monoclinic ordered Hf0.5Zr2.5N2 (Cm, No. 8); ML-r2SCAN; atomization energy per atom: 7.01 eV per atom
Sc6Ge (P31m); ML-r2SCAN; atomization energy per atom: 4.28 eV per atom
Ba4Sc7AlGa6Pd2 (P2/m); ML-r2SCAN; atomization energy per atom: 3.83 eV per atom
HfCoRuMn (F-43m); ML-r2SCAN; atomization energy per atom: 5.54 eV per atom
triclinic Mn4Se7O (P1, No. 1); ML-r2SCAN; atomization energy per atom: 3.58 eV per atom
Ca6MgPd2 (Immm); ML-r2SCAN; atomization energy per atom: 2.86 eV per atom
Ca2PaN3 (R3); ML-r²SCAN+rVV10; atomization energy per atom: 5.93 eV per atom
rhombohedral K4Ca3US8 (R-3m, No. 166); ML-r²SCAN+rVV10; atomization energy per atom: 4.46 eV per atom
trigonal Rb3INb2O8 (P-3m1, No. 164); ML-r2SCAN; atomization energy per atom: 4.90 eV per atom
SrRhZn11 (C2/m); ML-r2SCAN; atomization energy per atom: 2.01 eV per atom
triclinic C14H32Br4P2Se2 (P-1, No. 2); ML-r²SCAN+rVV10; atomization energy per atom: 3.95 eV per atom
orthorhombic Cu2PbGeSe4 (I222, No. 23); ML-r²SCAN+rVV10; atomization energy per atom: 3.57 eV per atom
orthorhombic Ag6Cd5 (Immm, No. 71); ML-r2SCAN; atomization energy per atom: 2.11 eV per atom
hexagonal Y3Zr2RhIn3 (P-62m, No. 189); ML-r2SCAN; atomization energy per atom: 4.58 eV per atom
KTlS2 (P4/mbm); ML-r²SCAN+rVV10; atomization energy per atom: 3.08 eV per atom
triclinic ZnHfCOF6 (P-1, No. 2); ML-r²SCAN+rVV10; atomization energy per atom: 5.30 eV per atom
Y4Te2Se3S (P2); ML-r2SCAN; atomization energy per atom: 5.18 eV per atom
tetragonal Pb2PoTe (I4_1/amd, No. 141); ML-r²SCAN+rVV10; atomization energy per atom: 3.04 eV per atom
cubic Co2NiSn (Fm-3m, No. 225); ML-r2SCAN; atomization energy per atom: 4.25 eV per atom
tetragonal Sr2Rh2Bi (P4/mbm, No. 127); ML-r²SCAN+rVV10; atomization energy per atom: 4.04 eV per atom
orthorhombic ordered Ba0.25Sr0.5Ca0.25Cl2 (Pmmm, No. 47); ML-r²SCAN+rVV10; atomization energy per atom: 4.47 eV per atom
cubic LaFe2 (Fd-3m, No. 227); ML-r2SCAN; atomization energy per atom: 4.19 eV per atom
rhombohedral YH2F (R-3m, No. 166); ML-r²SCAN+rVV10; atomization energy per atom: 4.48 eV per atom
monoclinic CsSb2O4(VO4) (C2/m, No. 12); ML-r2SCAN; atomization energy per atom: 4.63 eV per atom
AuPdIn2 (P4/mmm); ML-r2SCAN; atomization energy per atom: 3.40 eV per atom
tetragonal TaMnAsC (P4/nmm, No. 129); ML-r2SCAN; atomization energy per atom: 5.82 eV per atom
tetragonal Pd7Si2Sb (I4/mmm, No. 139); ML-r2SCAN; atomization energy per atom: 4.64 eV per atom
monoclinic CsTlCl6 (P2/m, No. 10); ML-r²SCAN+rVV10; atomization energy per atom: 2.48 eV per atom
hexagonal MnRuGe (P-62m, No. 189); ML-r2SCAN; atomization energy per atom: 4.81 eV per atom
tetragonal Ti4CrPd3 (P4/mmm, No. 123); ML-r2SCAN; atomization energy per atom: 4.71 eV per atom
monoclinic As6H4Rh2Te (C2/c, No. 15); ML-r²SCAN+rVV10; atomization energy per atom: 3.38 eV per atom
monoclinic YSc2Zr3Si6 (C2/m, No. 12); ML-r2SCAN; atomization energy per atom: 5.61 eV per atom